Machine-learning estimates, not calculations

estimated HSE06 run on Hf0.5Zr0.5O2 in hafnia's polar orthorhombic form, with Hf and Zr in alternate (001) planes, Ca_Hf substitution next to Cu in place of one Zr atom finished: reaction energy gain for Ca_Hf(0) + Cu_Zr(0) → Ca_Hf–Cu_Zr(0) = 1.18 eV
estimated HSE06 run on MgO in Fm-3m, chromium atom at an interstitial site beside tin replacing a magnesium atom finished: reaction energy gain for Sn_Mg(-1) + Cr_i(0) + e⁻ → Sn_Mg–Cr_i(-2) = 1.15 eV
estimated HSE06 run on alpha-quartz SiO2 in P3221, Ca on the Si sublattice directly beside an interstitial K atom finished: fixed-charge binding energy (q = -1) = 2.68 eV
ML-predicted HSE06 run on 2H-WS2, Ti-on-W substitution and an interstitial Mn atom side by side finished: defect-pair binding energy for Ti_W(-1) + Mn_i(+2) → Ti_W–Mn_i(+1) = 1.64 eV
estimated HSE06 run on silicon, nearest-neighbor pair of a Na_i interstitial and a Cl interstitial finished: binding energy when E_F lies at the valence band's top = -0.06 eV
ML-predicted HSE06 run on monoclinic ZrO2 in P21/c, complex of Ag replacing a Zr atom and Cl on the O site finished: binding energy, neutral complex from neutral partners = 5.51 eV
ML-predicted HSE06 run on InGaZnO4 in P2/m, Ta_Ga substitution paired with a Zr atom occupying a Zn site, an ordered alloy finished: binding energy associated with Ta_Ga(+2) + Zr_Zn(+2) → Ta_Ga–Zr_Zn(+4) = -0.98 eV
surrogate HSE06 run on zinc-blende InP, oxygen on the phosphorus site next to a chlorine interstitial finished: binding energy (positive if they attract) (between neutral defects) = 1.86 eV
ML-predicted HSE06 run on SiGe, ordered as zinc blende (the real alloy is random), N on Ge's site next to interstitial C finished: binding energy with pair and constituents neutral = 2.39 eV
ML-HSE06 run on monoclinic HfO2, nearest-neighbour pair of the Li_i defect and one Nb atom in place of a host Hf atom finished: defect-pair binding energy for Nb_Hf(-1) + Li_i(0) → Nb_Hf–Li_i(-1) = 0.37 eV
ML-HSE06 run on quartz-type GeO2, Na interstitial and the V_Ge defect on neighbouring sites finished: pair binding energy (v_Ge(-1) + Na_i(+1) → v_Ge–Na_i(0)) = 2.32 eV
ML-HSE06 run on anatase TiO2, complex of Si replacing a Ti atom and a Ti atom occupying an O site finished: defect-pair binding energy for Si_Ti(0) + Ti_O(0) → Si_Ti–Ti_O(0) = 0.98 eV
ML-HSE06 run on β-Si3N4, extra, interstitial Be atom next to a Na_i interstitial finished: pair binding energy at total charge -1 = 1.43 eV
estimated HSE06 run on α-Al2O3, Fe at an interstitial site immediately neighbouring a single F interstitial finished: binding energy associated with F_i(-1) + Fe_i(+1) → F_i–Fe_i(0) = 0.82 eV
ML-HSE06 run on zinc-blende AlAs, In at a site normally held by Al directly beside substitutional As on the Al site finished: binding energy in the neutral charge state = 0.1 eV
ML-estimated HSE06 run on zinc-blende ZnSe, Mg_Zn substitutional defect immediately neighbouring the Si-on-Zn substitution finished: binding energy (positive if they attract) (Mg_Zn(0) + Si_Zn(+2) → Mg_Zn–Si_Zn(+2)) = 0.11 eV